Estimates, from a fitted model

For each compound: ML-estimated shear modulus [GPa]; ML-estimated formation energy [eV/atom]; ML-estimated modulus of elasticity [GPa]
VAg is 50 0.17 135
Ti₀.₉S₀.₁Tl₃ is 16 -0.03 44.8
Ta₀.₈Sr₀.₂C₀.₉₈ is 170 -0.65 408
BaMg(SiO₃)₂ is 47 -3.32 116
Ni(PO₃)₂ (P3̄1m) is 64 -2.17 162
SbSn₃H₆N is 10 0.03 25.7
Al₀.₈V₀.₂₂Cr₀.₆₆Co₆.₃₂ is 90 -0.07 229
BH₇CO is 6.7 -0.45 16.6